| Crystal | Space group | System | Method | Remark | Result |
|---|---|---|---|---|---|
| monoclinic CdO<sub>8</sub>Zn<sub>7</sub> | C2/c | - | ML-hybrid DFT (HSE06) | - | electronic permittivity 3.93 |
| hexagonal In<sub>4</sub>N<sub>5</sub>Y | P6<sub>3</sub>mc | indium monovacancy, in the growth that favours it most | ML-r²SCAN with HSE06 band edges | further charges may be stable | formation energy with Fermi level in mid gap 4.49 eV |
| tetragonal Ga<sub>2</sub>InRu | P-42<sub>1</sub>m | indium monovacancy | ML-hybrid DFT (HSE06) | further charges may be stable | transition level above valence band (+1/0) 0.27 eV |
| orthorhombic H<sub>4</sub>NaO<sub>8</sub>PSe(010) surface | Pca2<sub>1</sub> | from the bulk band edges | ML-r²SCAN+rVV10 | - | ionization energy 8.17 eV |